# Values estimated by a neural network

When the (100) surface of TaZr3 (Pm-3m) is calculated with ML-r2SCAN meta-GGA, the workfunction is 3.44 eV.
We ran ML-r2SCAN meta-GGA on the (01-12) surface of V3Mn4P5 (P-3m1) and found that its workfunction is 4.46 eV.
We ran ML-r2SCAN meta-GGA on the (0001) SrZnGa surface (P63/mmc) and found that its workfunction is 1.91 eV.
We ran ML-r2SCAN meta-GGA on the (31-3) Co2Sb3 surface (C2/c) and found that its workfunction is 4.59 eV.
We ran ML-r2SCAN meta-GGA on the (101) Mo3PtP3 surface (Cmcm) and found that its workfunction is 4.75 eV.
We ran ML-DFT (PBEsol) on the (11-24) Nb9V3C4N8 surface (P63/mmc) and found that its workfunction is 4.00 eV.
When the (001) CaAu2InAl surface (P4/nmm) is calculated with ML-r2SCAN meta-GGA, the workfunction is 3.66 eV.
When the (100) surface of La2AgC2 (C2/c) is calculated with ML-r2SCAN meta-GGA, the workfunction is 2.82 eV.
We ran ML-r2SCAN meta-GGA on the (11-21) LaRh5 surface (P6/mmm) and found that its workfunction is 4.12 eV.
We ran ML-rev-vdW-DF2 on the (10-10) surface of ScTa4S8 (P63/mmc) and found that its workfunction is 4.40 eV.
When the (110) Sc4AlZnIn3Ga3 surface (Cmm2) is calculated with ML-r2SCAN meta-GGA, the workfunction is 4.03 eV.
We ran ML-r2SCAN meta-GGA on the (010) Sb3Se7F surface (Cmmm) and found that its workfunction is 5.44 eV.
We ran ML-r2SCAN meta-GGA on the (10-10) Pd6InSb surface (P-6m2) and found that its workfunction is 4.62 eV.
When the (10-12) Ti4CSb2P surface (P-3m1) is calculated with ML-r2SCAN meta-GGA, the workfunction is 4.03 eV.
When the (100) surface of Ce2InSi2 (P4/mbm) is calculated with ML-r2SCAN meta-GGA, the workfunction is 3.54 eV.
When the (001) surface of MgPd4Pt3 (C2/m) is calculated with ML-r2SCAN meta-GGA, the workfunction is 4.87 eV.
When the (010) surface of ZrCoAs (Pnma) is calculated with ML-r2SCAN meta-GGA, the workfunction is 3.96 eV.
We ran ML-r2SCAN meta-GGA on the (111) Nb3CrSc7 surface (Cmcm) and found that its workfunction is 3.27 eV.
We ran ML-r2SCAN meta-GGA on the (221) Eu2Hf3CuRh6C3 surface (Cmcm) and found that its workfunction is 3.77 eV.
When the (112) Th5Re20Si6P4 surface (P42/mmc) is calculated with ML-r2SCAN meta-GGA, the workfunction is 4.02 eV.
We ran ML-r2SCAN meta-GGA on the (112) BaCu2Ga3 surface (Cmcm) and found that its workfunction is 3.30 eV.
When the (10-10) surface of Au2Ga3 (P63/mmc) is calculated with ML-DFT (PBEsol), the workfunction is 4.35 eV.
We ran ML-r2SCAN meta-GGA on the (100) SrAuGe2 surface (Cmcm) and found that its workfunction is 3.70 eV.
When the (112) NiIrO3 surface (Pnma) is calculated with ML-r2SCAN meta-GGA, the workfunction is 5.48 eV.